Surrogate-model predictions

compound, functional, remark, work of separation [J/m2]
HgCdO₂(111̄) grown on CaBr₂(100), ML-r²SCAN+rVV10, -, 0.53
MgSe₂(110) grown on ZrCoBi(110), ML-r²SCAN+rVV10, -, 2.26
Mo(110) grown on Pd₇Se₄(010), ML-r²SCAN+rVV10, -, 3.43
SrAg₅(0001) grown on Ge₂ON₂(110), ML-r²SCAN+rVV10, this method failed a lab check: work of separation, 2.44